A fitted model's guesses:

Calculations on the YRh<sub>2</sub>(100)/PaN(110) interface with ML-r²SCAN+rVV10 yield a d<sub>min</sub> (film–substrate) of 2.2 Å. Calculations on nickel rhodium arsenide (Ni<sub>3</sub>Rh<sub>3</sub>As<sub>2</sub>) in #148 with ML-r²SCAN yield an imaginary dielectric function ε<sub>2</sub> (interband only) at 2 eV of 22. Calculations on sodium lithium niobium sulfide (Na<sub>2</sub>LiNbS<sub>4</sub>) in #111 with ML-r²SCAN+rVV10 yield an ab-plane hole mass of 3.1 m₀. Calculations on zinc cadmium titanium oxide (ZnCd<sub>2</sub>TiO<sub>5</sub>) in #71 with ML-r²SCAN yield a specific heat capacity at constant volume c<sub>V</sub> (T = 298 K) of 0.44 kJ/(kg K). Calculations on hafnium chromium silicide (HfCrSi) in #189 with ML-r²SCAN yield a transport spin polarisation of 8 %. Calculations on cesium rubidium thallium oxide (Cs<sub>2</sub>RbTlO<sub>3</sub>) in #12 with ML-r²SCAN+rVV10 yield a hole density-of-states effective mass of 10 m₀. With ML-r²SCAN+rVV10, we obtain for Be2InAsTe2 in Cc a theoretical density of 5.3 g/cc. Calculations on C13H13FS2O3 in P21 with ML-r²SCAN yield a r2SCAN band gap before spin-orbit correction of 3.4 eV. With ML-r²SCAN, we obtain for Ta<sub>2</sub>MgW<sub>2</sub>Mo<sub>4</sub> intermetallic in #12 a bulk modulus of elasticity of 218 GPa. Calculations on BaAu10Bi in Pmmm with ML-r²SCAN yield a real part of the dielectric constant at a wavelength of 633 nm of -6. With ML-DD-RSH-CAM, we obtain for a Mn atom occupying a vanadium lattice site in cadmium vanadium oxide (CdV<sub>2</sub>O<sub>6</sub>) in #12 (remark: further charges may be stable) a transition level ε(+/0) measured down from the CBM of 3.0 eV. With ML-r²SCAN, we obtain for Rb<sub>2</sub>Tl<sub>4</sub>Ag<sub>6</sub>Ge<sub>3</sub>P<sub>8</sub>S<sub>4</sub> in #70 a reflectivity below the band gap of 0.26.